Surrogate-model predictions

1. zircon-type ZrSiO4, diffusion of O-site S via O vacancies, doubly positive: ML-estimated HSE06 migration barrier 2.36 eV
2. GaAs, migration of the Si interstitial, singly positive: estimated r2SCAN migration barrier 0.87 eV
3. ZnTe, migration of the Sn interstitial, doubly positive: ML-estimated HSE06 migration barrier 1.12 eV
4. zinc-blende ZnS, migration of the Y interstitial, singly positive: estimated r2SCAN migration barrier 1.1 eV